Machine-learning estimates, not calculations

Formula & Symmetry & Case & Theory & Remark & Result \\
\hline
monoclinic Ga2O3 & - & nearest-neighbor pair of an Y_Ga substitution and Li in place of one Ga atom & ML-predicted HSE06 & - & fixed-charge binding energy for Li_Ga(-2) + Y_Ga(0) → Li_Ga–Y_Ga(-2) 0.2 eV \\
β-Si3N4 & - & substitutional B on the Si sublattice next to a Si vacancy & surrogate HSE06 & - & reaction energy gain for B_Si(-1) + v_Si(-4) → B_Si–v_Si(-5) -1.72 eV \\
SiC & - & N_C + V_C complex [-1], 3C & ML-estimated HSE06 & - & rate-limiting migration barrier 3.81 eV \\
polar orthorhombic HfO2 & - & Cd_Hf-Y_Hf complex & ML-estimated HSE06 & shallow levels aren't counted & ε(+1/0) referenced to the valence band edge 0.54 eV \\
InGaZnO4 & P2/m & Ge on the Zn site beside a Be_Zn substitution, an ordered alloy & ML-predicted HSE06 & - & binding energy (Fermi level at the valence band's top) -0.22 eV \\
wurtzite GaN & - & Ga on the N sublattice and F occupying one N site on neighbouring sites & surrogate HSE06 & - & energy gain upon F_N(+2) + Ga_N(+1) → F_N–Ga_N(+3) -0.47 eV \\
zinc-blende GaAs & - & Be in place of one Ga atom beside Ba replacing a Ga atom & ML-estimated HSE06 & shallow levels aren't counted & E(-1/-2) − E_VBM 0.72 eV \\
Si & Fd-3m & +1 state of Zr_i, diamond-cubic & ML-HSE06 & - & migration barrier 2.42 eV \\
hexagonal La2O3 & - & nearest-neighbor pair of an extra, interstitial fluorine atom and an arsenic atom occupying an oxygen site & estimated HSE06 & - & binding energy (attraction positive) for As_O(-1) + F_i(-1) → As_O–F_i(-2) 0.28 eV \\
bulk 2H-MoS2 & - & substitutional Fe on the Mo site paired with a single O atom replacing S at nearest-neighbour distance & surrogate HSE06 & - & binding energy with pair and constituents neutral 0.01 eV \\
h-BN & P63/mmc & nearest-neighbour pair of the Nb_B substitutional defect and the Sc_B substitutional defect & ML-estimated HSE06 & shallow levels aren't counted & thermodynamic +2/+1 level above the valence band 1.81 eV \\
monoclinic ZrO2 & P21/c & Y_Zr-O_i complex & surrogate HSE06 & shallow levels aren't counted & charge transition level (-1/-3) below the conduction band minimum 2.56 eV \\
germanium & - & Mg_Ge bound to a nearest-neighbour Ge vacancy in charge state -3 & surrogate r2SCAN & - & diffusion barrier 1.14 eV \\
rock-salt MgO & - & nearest-neighbour pair of an interstitial Be atom and the Mg monovacancy & ML-estimated HSE06 & shallow levels aren't counted & transition level above valence band (+1/0) 0.36 eV \\
YOF & R-3m & interstitial Zr diffusion, rhombohedral, charge +4 & ML-estimated r2SCAN & - & activation energy for migration 2.43 eV \\
SnO2 & - & S_O-V_O pair, q = 0, rutile & ML-r2SCAN & - & migration energy 3.1 eV \\
zinc blende indium monophosphide & - & vanadium interstitial migration, 5+ charge state & ML-estimated DFT-r2SCAN & - & migration barrier 2.27 eV \\
C & Fd-3m & 1NN complex of Ge substituting for C with a single H atom replacing C & ML-predicted HSE06 & - & binding energy (positive if they attract) (between neutral defects) 3.64 eV \\
2H-AlN & - & Si on Al's site next to Zn on Al's site & estimated HSE06 & - & neutral binding energy 5.34 eV \\
fcc Al & - & Ni_Al–V_Al pair & ML-r2SCAN & - & migration barrier 0.93 eV \\
Si2N2O & Cmc21 & Nb on Si's site next to Ta on Si's site & ML-estimated HSE06 & shallow levels aren't counted & transition level above valence band (+1/0) 3.44 eV \\
Al2O3 & C2/m & C_i in charge state +4, θ-phase & estimated HSE06 & - & activation energy for migration 1.7 eV \\
HfZrO4 & Pc & Cu_Zr-S_O pair, an ordered alloy & ML-predicted HSE06 & shallow levels aren't counted & +5/+3 level relative to the VBM 1.21 eV \\
bixbyite In2O3 & - & Nb_In-O_i complex & ML-HSE06 & - & binding energy (positive if they attract) (Nb_In(+2) + O_i(-2) → Nb_In–O_i(0)) 2.31 eV \\